Rough figures, taken from calculations and perturbed at random.

Density functional theory with approximate DFT-HSE06 puts the complex binding energy (positive means attraction) for p-type limit, EF = Ev for Al on Zn's site next to Sn on In's site in InGaZnO4 (P2/m, an ordered alloy) at about -0.30 eV.
With approximate DFT-HSE06, the complex binding energy (positive means attraction) for B_N⁺¹ + Mg_B⁺¹ + h⁺ ⇌ (B_N-Mg_B)⁺³ for the B-Mg pair (BN–MgB) in h-BN (P6_3/mmc) (remark: B_N–Mg_B(+3) may not be converged; B_N(+1) may not be converged) is about 8.38 eV.
Note on Hf on Al's site next to a vacancy of La in rhombohedral LaAlO3 (R-3c): complex binding energy (positive means attraction) for n-type limit, EF = Ec with approximate DFT-HSE06 is about 0.89 eV.
System: the F-F pair (F_O–F_i) in bixbyite In2O3 (Ia-3) (remark: F_i can rearrange into a lower defect); functional: approximate DFT-r2SCAN; complex binding energy (positive means attraction) for F_O⁺¹ + F_i⁻¹ ⇌ (F_O-F_i)⁰: 1.2 eV.
As for the B-Mg pair (BN–MgB) in h-BN (remark: B_N(+1) may not be converged), the complex binding energy (positive means attraction) for B_N⁺¹ + Mg_B⁺¹ ⇌ (B_N-Mg_B)⁺² with approximate DFT-HSE06 comes out at 6.71 eV.
Evaluating the complex binding energy (positive means attraction) for Ga_Zr⁺² + Hf_Zr⁰ ⇌ (Ga_Zr-Hf_Zr)⁺² for the Ga-Hf pair (GaZr–HfZr) in monoclinic O2Zr (remark: the host may rearrange around Ga_Zr–Hf_Zr(+2); the host may rearrange around Ga_Zr(+2)) with approximate DFT-HSE06 gives about -0.2 eV.
In this work, the complex binding energy (positive means attraction) for EF = Ev + Eg/2 for Nb on Hf's site next to Sc on Hf's site in monoclinic HfO2 (P21/c) at the approximate DFT-HSE06 level is 0.1 eV.
